Estimates, from a fitted model

For each compound: ML-estimated energy gap [eV]; ML-estimated highest phonon frequency [cm^-1]; ML-estimated thermal expansion coefficient [10⁻⁶/K]
Sm$_{0.03}$Gd$_{0.97}$H$_{3}$O$_{3}$: 5.67 3384 15.4
In$_{3}$Sb$_{2}$P: 0.33 298 5.1
SrMn$_{4}$Se$_{6}$S$_{2}$: 1.20 308 15.5
Cs$_{0.92}$Rb$_{0.08}$InSe$_{2}$: 2.70 234 22.3
Dy4FeS9As: 1.30 398 10.6
Sm0.25Y0.75Fe4P12: 0.20 499 8.8
Sn$_{0.9}$Ge$_{0.1}$Pb$_{2}$Se$_{3}$: 0.12 54.8 19.9
LiInS1.6O0.4: 3.26 515 10.4